Machine-learning estimates, not calculations

At the surrogate HSE06 level, a substitutional Hf impurity at the Ga site next to a substitutional S impurity at the N site in Ga1 N1 shows a binding energy of the complex for Hf_Ga⁺¹ + S_N⁺¹ ⇌ (Hf_Ga–S_N)⁺² (energy cost of separating the pair) of -0.75 eV.

At the ML-predicted HSE06 level, a substitutional Cd impurity at the Hf site next to a missing O atom in m-HfO2 (remark: shallow levels aren't counted) shows a (+2/0) level relative to the valence band maximum of 0.7 eV.

According to surrogate HSE06, a substitutional S impurity at the N site next to interstitial Li in Al1 N1 (remark: shallow levels aren't counted) has a (+2/+1) level relative to the valence band maximum of 4.53 eV.

At the ML-estimated HSE06 level, a substitutional Ag impurity at the Si site next to a missing Si atom in β-Si3N4 in P63/m, hexagonal shows a binding energy of the complex for Ag_Si⁻³ + v_Si⁻² ⇌ (Ag_Si–v_Si)⁻⁵ (energy cost of separating the pair) of -1.18 eV.